| formula | symmetry | case | method | energy change on oxygen adsorption using the HSE06 hybrid functional with Grimme's D4 dispersion [eV] |
|---|---|---|---|---|
| Ga2AlAs3 | Pmn21 | (010) surface | an ML model of the study of adsorption in HSE06+D4 (starting from r2SCAN+rVV10's structures) | 1.31 |